Source of all values: a machine-learned model estimating the named method's output, not calculations or measurements. Some random noise has been added.

For a system consisting of a substitutional Si atom at the plane of contact between HfC (rock salt) and Ge (111) (remark: an idealized interface), the estimated r2SCAN interfacial dopant segregation energy is about 0.2 eV.
According to estimated r2SCAN, the segregation energy (best interface site versus semiconductor bulk, negative values favour pile-up) for C substituting for Ge at the interface that Ge (001) forms with ErGa3 (remark: an idealized interface) equals -1.0 eV.
Estimated r2SCAN interface segregation energy (referenced to the dopant inside the semiconductor, negative if the best interface site attracts it) for an extra Pd atom between lattice sites in the interfacial region of ScNi2Ga/Si (111) (remark: an idealized interface): -2.5 eV.
Result for interstitial Nb at the Ge (111) face beneath a layer of Sr (fcc) (remark: an idealized interface), estimated r2SCAN level, interface segregation energy (lowest-energy interface site minus semiconductor bulk site): -1.6 eV.
[estimated r2SCAN] The bulk-to-interface transfer energy (dopant energy at the best interface site minus that in the semiconductor) for interstitial B at an interface site in the YZn/Si (001) stack (remark: an idealized interface) is -3.5 eV.
In estimated r2SCAN, the segregation energy (negative when the best interface site is more stable than a site inside the semiconductor) associated with one Mn atom in an interstitial position at the ZrVSi/Si (110) interface (remark: an idealized interface) is -2.08 eV.
At the estimated r2SCAN level, the bulk-to-interface segregation energy for a single W interstitial at the interface of Pt2Ge on Si (111) (remark: an idealized interface) is about -1.7 eV.
Q: What is the estimated r2SCAN segregation energy (best interface site versus semiconductor bulk, negative values favour pile-up) for the Cu interstitial in the interfacial region of Zr5Si3/Si (111) (remark: an idealized interface)? A: -1.26 eV.
For reference, the estimated r2SCAN segregation energy (negative when the best interface site is more stable than a site inside the semiconductor) for Al at a site normally held by Si placed at the Yb (fcc)-on-Si (110) interface (remark: an idealized interface) is -1.1 eV.
For an extra Co atom between lattice sites in the interfacial region of Lu/SiGe (110) (remark: an idealized interface), the estimated r2SCAN segregation energy per dopant atom is -2.2 eV.
Entry for substitutional Al on the Si site at the plane of contact between Eu and Si (001) (remark: an idealized interface): estimated r2SCAN dopant segregation energy = about -1.0 eV.
Within estimated r2SCAN, the segregation energy (energy change on moving the dopant from inside the semiconductor to its most stable interface site) for an interface between La5Si3 (relaxed from COD 1531377) and Si (001) containing an extra Na atom between lattice sites (remark: an idealized interface) comes to -0.8 eV.
In the estimated r2SCAN description of the PtSn2/Si (001) interface with the Te-on-Si substitution (remark: an idealized interface), the dopant segregation energy is -2.04 eV.
We consider Te on the Ge sublattice at the interface of Nb5Si3 (relaxed from COD 1528784) on Ge (111) (remark: an idealized interface), for which the estimated r2SCAN interface segregation energy (lowest-energy interface site minus semiconductor bulk site) is -2.6 eV.
If estimated r2SCAN is used for the Li interstitial at the buried interface of Nb3Ge (A15)-covered SiGe (110) (remark: an idealized interface), the resulting interface segregation energy (referenced to the dopant inside the semiconductor, negative if the best interface site attracts it) is -0.9 eV.
Estimated segregation energy (negative when the best interface site is more stable than a site inside the semiconductor) for interstitial Mo where TiCr2 meets Si (111) (remark: an idealized interface) (estimated r2SCAN): -2.5 eV.
The segregation energy per dopant atom that estimated r2SCAN assigns to a single C interstitial at the interface of LaIr2 on Ge (001) (remark: an idealized interface) is -4.1 eV.
